Machine-learning estimates, not calculations

ML-predicted HSE06 run on corundum (Al2O3), Li substituting for Al adjacent to Si substituting for Al finished: pairing energy for Fermi energy at mid-gap (positive = bound) = 1.14 eV
ML-estimated HSE06 run on monoclinic ZrO2 [P21/c], Cd on Zr's site next to Re on Zr's site (remark: shallow levels aren't counted) finished: double acceptor level (1-/2-) below E_c = 1.12 eV